Machine-learning estimates, not calculations

At the surrogate HSE06 level, a complex of nitrogen at an oxygen site and selenium replacing an oxygen atom in alpha-Al2O3 (space group R-3c) shows an energy released by the reaction N_O(-1) + Se_O(0) → N_O–Se_O(-1) of 0.05 eV.

According to ML-predicted HSE06, Sc on Hf's site next to interstitial N in monoclinic HfO2 (space group P21/c) (remark: shallow levels aren't counted) has a ε(+1/0) − E_V of 2.31 eV.

According to ML-estimated HSE06, Sb on Si's site next to a vacancy of C in 4H-SiC (space group P63mc) has a binding energy (positive if they attract) (Sb_Si(+1) + v_C(-2) → Sb_Si–v_C(-1)) of 3.02 eV.

At the ML-estimated HSE06 level, the 1NN complex of an extra Na atom between lattice sites with the Te_Si substitutional defect in silicon (remark: shallow levels aren't counted) shows a location of ε(+2/+1) above the valence band edge of 0.36 eV.

According to estimated HSE06, C substituting for N next to a Cr atom at an interstitial site in wurtzite GaN has a binding energy (positive if they attract) (Fermi level at the valence band's top) of 1.25 eV.

At the ML-estimated HSE06 level, the 1NN complex of Ca at a site normally held by Al with the Sn_Al substitutional defect in w-AlN (remark: shallow levels aren't counted) shows an energy of the +2/+1 transition above the valence band top of 0.11 eV.

At the estimated HSE06 level, interstitial Cl beside a S_O substitution in monoclinic ZrO2 (space group P21/c) shows an energy gain upon S_O(0) + Cl_i(-1) → S_O–Cl_i(-1) of 0.49 eV.